Estimates for ideal, clean interfaces

Crystal & Method & Remark & Result \\
\hline
P4/mmm NbIr(110) on P21/c Ba2Bi2O5(100) & ML-r2SCAN+rVV10 & this method failed a lab check: work of separation & work of separation (WoS) 1.86 J m⁻² \\
hexagonal BeO (11-20) covered by cubic V (110) & ML-r2SCAN+rVV10 & this method failed a lab check: work of separation & work of separation (WoS) 1.52 J m⁻² \\
I41/amd Mo2N(001) on I4/mmm Sr2TiO4(001) & ML-r2SCAN+rVV10 & this method failed a lab check: work of separation & work of separation (WoS) 1.14 J m⁻² \\
Pb (111)/WO3 (010) & ML-r2SCAN+rVV10 & this method failed a lab check: a work of adhesion's change between two substrates & interfacial cleavage energy 0.47 J m⁻² \\
tetragonal LaSF (001) covered by rhombohedral Al2O3 (0001) & ML-r2SCAN+rVV10 & - & work of separation (WoS) 1.13 J m⁻² \\
tetragonal ZrAl3 (001) covered by hexagonal Zr5Al3C (10-10) & ML-r2SCAN+rVV10 & - & work of separation (WoS) 3.3 J m⁻² \\
Immm Sr2PdO3(001) on P63/mmc GaS(0001) & ML-r2SCAN+rVV10 & - & work of separation (WoS) 0.37 J m⁻² \\
orthorhombic CrB4 (001) covered by cubic ZrMo2 (111) & ML-r2SCAN+rVV10 & - & work of separation (WoS) 5.5 J m⁻² \\